Approximate values from a learned model for real and hypothetical materials.

Cs3PO4 (P213), interstitial P by ML-DD-RSH-CAM (remark: further charges may be stable) → (1+/0) level relative to the valence band maximum 5.66 eV
Bi2ThO5 (C2/m), lithium in an interstitial position (Li_i) by ML-r2SCAN with HSE06 band edges (remark: further charges may be stable) → (1+/0) level relative to the valence band maximum 2.97 eV
BaMoO4 (I41/a), Y on Ba's site by ML-r2SCAN with HSE06 band edges (remark: further charges may be stable) → (1+/0) level relative to the valence band maximum 4.50 eV
MoTe2 (P-6m2), hydrogen in an interstitial position (H_i) by ML-r2SCAN+rVV10 with HSE06 band edges (remark: further charges may be stable) → (1+/0) level relative to the valence band maximum 0.98 eV
Mg2As2O7 (P-1), indium atom occupying an arsenic lattice site (In_As) by ML-r2SCAN with HSE06 band edges (remark: further charges may be stable) → (1+/0) level relative to the valence band maximum 1.18 eV
CaZrV2O8 (I-4m2), fluorine atom occupying an oxygen lattice site (F_O) by ML-HSE06 (remark: further charges may be stable) → (1+/0) level relative to the valence band maximum 2.97 eV
TbY2O4I (P4/mmm), iodine vacancy defect (v_I) by ML-DD-RSH-CAM (remark: further charges may be stable; 4f levels left out) → (1+/0) level relative to the valence band maximum 4.04 eV
PbSnO3 (R-3), gold atom occupying a lead lattice site (Au_Pb) by ML-DD-RSH-CAM (remark: further charges may be stable) → (1+/0) level relative to the valence band maximum 1.43 eV